Estimated by a model fitted to DFT

estimated hybrid DFT (HSE06) predicts that Lu_Hf-V_Hf in monoclinic hafnium(IV) oxide (remark: shallow levels aren't counted) has a transition level above valence band (-3/-5) of 2.39 eV.